| compound | functional | remark | Ec − EF at the interface [eV] |
|---|---|---|---|
| film of Zr2InN(0001) [P63/mmc] on SnF4(001) [I4/mmm] | ML-r²SCAN+rVV10 with HSE06 band edges | this method failed a lab check | 0.01 |
| film of TaAs2(20-1) [C2/m] on GaP(110) [F-43m] | ML-r²SCAN+rVV10 with HSE06 band edges | this method failed a lab check | 1.12 |
| Fm-3m Au(111) on Pnma Bi2S3(100) | ML-r²SCAN+rVV10 with HSE06 band edges | this method failed a lab check | 0.02 |
| film of In(101) [I4/mmm] on K2S3(100) [Cmc21] | ML-r²SCAN+rVV10 with HSE06 band edges | this method failed a lab check | 0.84 |
| film of TiRu(110) [Pm-3m] on Ge2As2Te5(0001) [P-3m1] | ML-r²SCAN+rVV10 with HSE06 band edges | this method failed a lab check | -0.01 |
| film of WSi2(001) [I4/mmm] on MgF2(110) [P42/mnm] | ML-r²SCAN+rVV10 with HSE06 band edges | this method failed a lab check | 2.57 |
| film of WSi2(110) [I4/mmm] on ZrS3(001) [P21/m] | ML-r²SCAN+rVV10 with HSE06 band edges | this method failed a lab check | 0.27 |
| film of Pb(110) [Fm-3m] on CsF(110) [Fm-3m] | ML-r²SCAN+rVV10 with HSE06 band edges | this method failed a lab check | 2.53 |
| Pm-3m LuMg(110) on Fm-3m Li2Te(111) | ML-r²SCAN+rVV10 with HSE06 band edges | this method failed a lab check | 0.73 |
| film of Mo2GaC(0001) [P63/mmc] on GdAlO3(100) [Pnma] | ML-r²SCAN+rVV10 with HSE06 band edges | this method failed a lab check; 4f levels left out | 2.69 |
| Cmcm ZrSi2(010) on F-43m BAs(111)B | ML-r²SCAN+rVV10 with HSE06 band edges | this method failed a lab check | 1.36 |
| film of NbSe3(001) [P21/m] on GdAlO3(110) [Pnma] | ML-r²SCAN+rVV10 with HSE06 band edges | this method failed a lab check; 4f levels left out | 3.98 |
| P4/mmm TaRu(101) on P2/c GdTaO4(010) | ML-r²SCAN+rVV10 with HSE06 band edges | this method failed a lab check; 4f levels left out | 1.00 |
| film of V8N(100) [P42/mnm] on Li2O(111) [Fm-3m] | ML-r²SCAN+rVV10 with HSE06 band edges | this method failed a lab check | 2.58 |
| film of PtCoO2(0001) [R-3m] on C(100) [Fd-3m], fit 2 | ML-r²SCAN+rVV10 with HSE06 band edges | this method failed a lab check | 4.32 |
| film of V5Si3(110) [I4/mcm] on K2S(111) [Fm-3m], fit 3 | ML-r²SCAN+rVV10 with HSE06 band edges | this method failed a lab check | 0.08 |
| film of Ag(111) [Fm-3m] on Gd2Sn2O7(110) [Fd-3m] | ML-r²SCAN+rVV10 with HSE06 band edges | this method failed a lab check; 4f levels left out | 1.70 |
| Fm-3m CoSi2(111) on R-3 NaBiO3(0001) | ML-r²SCAN+rVV10 with HSE06 band edges | this method failed a lab check | -0.54 |
| film of CoSi2(110) [Fm-3m] on InSe(0001) [P63/mmc] | ML-r²SCAN+rVV10 with HSE06 band edges | this method failed a lab check | 0.09 |
| film of Tl(0001) [P63/mmc] on LaYO3(100) [Pnma] | ML-r²SCAN+rVV10 with HSE06 band edges | this method failed a lab check | 2.88 |
| film of TaN(100) [Fm-3m] on KErS2(10-14) [R-3m] | ML-r²SCAN+rVV10 with HSE06 band edges | this method failed a lab check; 4f levels left out | 0.55 |
| film of NbIr3(110) [Pm-3m] on Y3TaO7(010) [C2221] | ML-r²SCAN+rVV10 with HSE06 band edges | this method failed a lab check | 1.82 |
| film of Fe(110) [Im-3m] on TeO3(0001) [R-3c] | ML-r²SCAN+rVV10 with HSE06 band edges | this method failed a lab check | -0.17 |
| film of GdSb(100) [Fm-3m] on MoS2(0001) [P63/mmc] | ML-r²SCAN+rVV10 with HSE06 band edges | this method failed a lab check; 4f levels left out | 0.29 |
| film of Cu3Au(100) [Pm-3m] on La2SiO5(010) [P21/c] | ML-r²SCAN+rVV10 with HSE06 band edges | this method failed a lab check | 2.44 |
| film of Ti2AlN(0001) [P63/mmc] on BaTiO3(100) [Amm2] | ML-r²SCAN+rVV10 with HSE06 band edges | this method failed a lab check | 0.23 |
| film of VTc(111) [Pm-3m] on Ca3VN3(010) [Cmcm] | ML-r²SCAN+rVV10 with HSE06 band edges | this method failed a lab check | 0.48 |
| C2/m Pt3Si(110) on Fd-3m ZnAl2S4(110), fit 2 | ML-r²SCAN+rVV10 with HSE06 band edges | this method failed a lab check | 1.41 |
| I4/mmm ZrAl3(101) on I-42d CuGaS2(110) | ML-r²SCAN+rVV10 with HSE06 band edges | this method failed a lab check | 0.88 |
| film of Hf3Al3C5(0001) [P63/mmc] on InF3(0001) [R-3c] | ML-r²SCAN+rVV10 with HSE06 band edges | this method failed a lab check | 0.15 |
| I4/m Zr5Te4(110) on F-43m ZnS(110) | ML-r²SCAN+rVV10 with HSE06 band edges | this method failed a lab check | 0.99 |
| film of TiB2(10-11) [P6/mmm] on InI(010) [Cmcm] | ML-r²SCAN+rVV10 with HSE06 band edges | this method failed a lab check | 0.52 |